# Learned estimates of DFT results for known or invented materials (not first-principles results)

compound & space group & case & method & remark & result \\
\hline
Ga2Ni7 & R-3m & (0001) surface & an ML model of the study of adsorption in HSE06+D4 (starting from r2SCAN+rVV10's structures) & - & adsorption energy of CO by HSE06+D4 -2.02 eV \\
BaCd2(VO4)2 & Pnna & - & ML-r²SCAN & - & mean electron mass 6.0 electron masses \\
rock salt-structured LiF(001) with a Ce(001) overlayer & - & - & ML-r2SCAN+rVV10 with HSE06 band edges & - & electron barrier 4.31 eV \\
RbLi5Cl6 & C2/m & - & ML-r2SCAN+rVV10 & - & hole mass 2.04 m_e \\
Nb(110) on top of Mg3P2O8(011) & - & - & ML-r2SCAN+rVV10 with HSE06 band edges & this method failed a lab check & electron barrier 2.41 eV \\
rhombohedral SrHf4(PO4)6 & R-3, #148 & point defect V(O) (q = 0), O-rich chemical potentials & ML-r2SCAN+U & - & defect formation energy 5.05 eV \\
KDyS2(10-11)/ThOS(001) interface & - & - & ML-r2SCAN+rVV10 with HSE06 band edges & 4f levels left out & valence offset (film less substrate) 0.25 eV \\
amorphous ErLaO3 on GaN & - & - & ML-r2SCAN with hybrid band edges & a learned potential made the glass; this method failed a lab check; 4f levels left out & electron barrier 1.57 eV \\